Rough figures, taken from calculations and perturbed at random

[approximate HSE06] monoclinic HfO2, one Y atom in place of a host Hf atom with the Sc_Hf substitutional defect as its nearest neighbour (remark: the host may rearrange around Sc_Hf–Y_Hf(+1); the host may rearrange around Sc_Hf(+1)): binding energy (attraction positive) for Sc_Hf(+1) + Y_Hf(0) → Sc_Hf–Y_Hf(+1) = 0.71 eV